Machine-learning estimates, not calculations

At the ML-estimated HSE06 level, the nearest-neighbour pair of interstitial Cl and Ga occupying one Al site in θ-Al2O3 (remark: shallow levels aren't counted) shows a position of the +2/+1 level above the VBM of 0.27 eV.
According to ML-HSE06, Hf(i), q = +2 in 4H-SiC has a migration energy of 2.37 eV.